| Crystal | Space group | System | Theory | Site-exchange energy for two neighboring atoms [eV] |
|---|---|---|---|---|
| TiY2 | Fddd | one yttrium and one titanium atom with their lattice sites swapped, charge: 0 | ML-DFT (r2SCAN) | 1.09 |
| PbZrO4 | Cmmm | one lead and one zirconium atom with their lattice sites swapped, charge: 0 | ML-DFT (r2SCAN) | 0.22 |
| ScVOs2 | Fm-3m | V and Os on each other's sites, charge: 0 | ML-DFT (r2SCAN) | 1.08 |
| V3Ir | Pm-3n | one iridium and one vanadium atom with their lattice sites swapped, charge: 0 | ML-DFT (r2SCAN) | 1.64 |
| NPt | Pmma | one nitrogen and one platinum atom with their lattice sites swapped, charge: 0 | ML-DFT (r2SCAN) | 4.63 |
| SmPd2P2 | P4/nmm | one phosphorus and one palladium atom with their lattice sites swapped, charge: 0 | ML-DFT (r2SCAN) | 1.53 |
| SnAlF5 | Cmcm | one aluminum and one tin atom with their lattice sites swapped, charge: 0 | ML-r2SCAN+U | 2.98 |
| La3CuO6 | P2/m | La and Cu on each other's sites, charge: 0 | ML-DFT (r2SCAN) | 2.95 |